Please note that all values here are machine-learned estimates of the indicated method's results, not actual calculations or measurements. Some random noise has been added.

For the nearest-neighbour configuration of P substituting for Si and the As-on-C substitution in 3C-SiC, the association energy (energy released on pairing, with all species neutral) at the surrogate HSE06 level of theory is 1.50 eV.
[surrogate HSE06] The neutral-pair binding energy for the nearest-neighbour pair of the N monovacancy and Nb at an interstitial site in β-Si3N4 is about 3.62 eV.
We consider Pd at an interstitial site in the first coordination shell of one P atom in place of a host O atom in monoclinic ZrO2, for which the surrogate HSE06 pair binding energy (neutral charge states, negative if unbound) is 3.5 eV.
Within the surrogate HSE06 approximation, the defect-defect binding energy for Si on the Zr sublattice paired with Sb occupying one Zr site at nearest-neighbour distance in monoclinic ZrO2 (remark: all defects neutral) takes the value about 0.89 eV.
Within surrogate HSE06, the complex binding energy (sum of the two neutral formation energies minus that of the neutral pair) for the nearest-neighbour configuration of one In atom in place of a host Zr atom and an extra O atom between lattice sites in monoclinic ZrO2 comes to 0.62 eV.
The short answer is that the surrogate HSE06 pair binding strength (energy by which the neutral pair lies below its separate neutral constituents) for the nearest-neighbour configuration of a single Al atom replacing Mo and Nb at an interstitial site in bulk 2H-MoS2 is about 1.8 eV.
The entry for bulk 2H-WSe2 with an interstitial Al atom sitting right next to one Hf atom in an interstitial position records the surrogate HSE06 binding energy (energy released when two neutral defects form a neutral pair) as 0.71 eV.
Result for a pair of adjacent defects in θ-Al2O3 comprising the F interstitial and substitutional Mo on the Al site, surrogate HSE06 level, defect-pair binding energy (all species neutral, positive for attraction): 3.3 eV.
[surrogate HSE06] The pair binding energy (energy of the isolated neutral defects minus that of the neutral pair) for substitutional Pt with the Pd interstitial as its nearest neighbour in diamond is 3.8 eV.
Result for a single Al atom replacing Si next to an interstitial Cl atom in 4H-SiC, surrogate HSE06 level, binding energy (separated minus paired, all defects neutral): 1.3 eV.
Q: What is the surrogate HSE06 neutral-pair binding energy (positive when the pair is more stable than its separate neutral parts) for an interstitial Al atom directly beside Hf at an interstitial site in anatase TiO2? A: -0.58 eV.
